| Crystal | Space group | System | Method | Remark | Result |
|---|---|---|---|---|---|
| Mg6Hg2Ge6As11P9 | Aea2 | C on P's site, in the growth that favours it most | ML-r2SCAN with HSE06 band edges | further charges may be stable | formation energy with Fermi level in mid gap 2.38 eV |
| C₁₆H₁₂N₂O₅Pb | C2/c | (010)-oriented surface | ML-r2SCAN+rVV10 | - | surface energy 0.18 J/m² |